A fitted model's guesses for materials that may not exist (not simulated directly):

Na₃BiF₆ (P2₁/c, no. 14) by ML-r2SCAN+U and HSE06 -> total (electronic + ionic) dielectric constant 9.8
Ra₂Ni(SH)₆ (P2₁/c, no. 14) by ML-r2SCAN+U, with HSE06's ε∞ -> total (electronic + ionic) dielectric constant 9.6
NaAgZnTe₂ (P3m1, no. 156) by ML-r²SCAN -> total (electronic + ionic) dielectric constant 14.9
Gd₂Sc₂PRh₃O₁₃ (P1̄, no. 2) by ML-r²SCAN -> total (electronic + ionic) dielectric constant 20.7